Learned estimates of DFT results for materials that may not exist (not first-principles results):

When a sulfur-on-tungsten antisite in MoW7S16 (space group No. 187) (in the growth that favours it most) is calculated with ML-r²SCAN+rVV10 with HSE06 band edges (remark: further charges may be stable), the E_form (E_F at midgap) is 3.5 eV.

When the Ni_S + S_Ni antisite pair in Ni3S4 (space group No. 176) (charge: 0) is calculated with ML-DFT-r2SCAN, the energy cost of swapping two nearby atoms is 3.7 eV.

We ran ML-DFT-r2SCAN on crystalline Mo3W on amorphous ZrO2 with 2 O/nm² between them (remark: a learned potential made the glass) and found that its work of adhesion W_ad for rigid separation is 3.0 J/m^2.

We ran ML-DFT-r2SCAN on SnIn2O4 (space group No. 40) and found that its ε_inf is 5.0.

We ran ML-r²SCAN+rVV10 on Ir(001) on Ti2N(110) (anti-rutile structure) (remark: this method failed a lab check) and found that its W_sep is 5.1 J/m^2.

When Co4Nb3Mg (space group No. 139) is calculated with ML-DFT-r2SCAN, the bulk resistivity at room temperature is 61 micro-ohm cm.

We ran ML-r²SCAN+U on V7Nb7CuSbO32 (space group No. 1) and found that its K_0 is 176 GPa.

When Tl2Mn3Rb4Cl12 (space group No. 143) (at 300 K) is calculated with ML-DFT-r2SCAN, the lattice contribution to thermal conductivity in the isotopically pure limit is 0.30 W m⁻¹ K⁻¹.

We ran ML-DFT-r2SCAN on amorphous Sb15Ge9S76 (remark: a learned potential made the glass) and found that its DC dielectric constant is 9.

We ran ML-r²SCAN+rVV10 on amorphous Hf44Y25Ti20Zr11 oxide (remark: a learned potential made the glass) and found that its energy of formation from the elements is -3.7 eV/atom.

When CdSmB5O10 (space group No. 5) is calculated with ML-DFT-r2SCAN, the static dielectric constant κ is 8.

When the MoSSe monolayer (Se side down)/NiTe2 interface is calculated with ML-r²SCAN+rVV10, the work of adhesion W_adh for rigid separation is 0.3 J/m^2.